Na2BeTe2 [Ibam, orthorhombic] | ML-DFT-HSE06 | electronic part of the relative permittivity (ε_el): 5.2
HfNb2O7 [C2/m, monoclinic] | ML-r2SCAN+U | electronic part of the relative permittivity (ε_el): 4.5